At the ML-DFT (r2SCAN) level, a Ti<sub>2</sub>AlN/diamond(110) Schottky contact shows an interfacial energy per unit area (γ<sub>int</sub>) of 1.7 J m-2. According to ML-DFT (r2SCAN), a TiZn<sub>2</sub>/4H-SiC(000-1) Schottky contact has an interfacial energy per unit area (γ<sub>int</sub>) of 1.2 J m-2. At the ML-DFT (r2SCAN) level, a V<sub>3</sub>Pt/In<sub>2</sub>AsP(001) Schottky contact shows an interfacial energy per unit area (γ<sub>int</sub>) of 0.7 J m-2. At the ML-DFT (r2SCAN) level, an Er<sub>5</sub>Ga<sub>3</sub>/3C-SiC(001) Schottky contact shows an interfacial energy per unit area (γ<sub>int</sub>) of 1.5 J m-2. At the ML-DFT (r2SCAN) level, a Cu<sub>2</sub>As/CdZnTe<sub>2</sub>(001) Schottky contact shows an interfacial energy per unit area (γ<sub>int</sub>) of 0.5 J m-2. According to ML-DFT (r2SCAN), Re2P on InAs(001) has an interfacial energy per unit area (γ<sub>int</sub>) of 1.4 J m-2. At the ML-DFT (r2SCAN) level, a Sc<sub>3</sub>Si<sub>5</sub>/InP(110) Schottky contact shows an interfacial energy per unit area (γ<sub>int</sub>) of 0.1 J m-2. At the ML-DFT (r2SCAN) level, a PtAl<sub>2</sub>/Ge(110) Schottky contact shows an interfacial energy per unit area (γ<sub>int</sub>) of 0.9 J m-2.